A neutral Zn vacancy in Ca35Sc5Zn21Sn3 (space group P1) (Zn-rich) was studied in ML-DFT-r2SCAN, where its unrelaxed defect formation energy equals 0.95 eV.

Within ML-r2SCAN+rVV10, a neutral iodine-site vacancy in Br8Cs5IS4U2 (space group #71) (I-rich chemical potentials) is found to have an unrelaxed defect formation energy of 2.46 eV.